Calculated results with some random noise added

crystal, case, theory, transition level above valence band (+2/+1) [eV]
4H-SiC, one As atom in place of a host Si atom as a nearest neighbour of Cl on the C sublattice, approximate HSE06, 2.6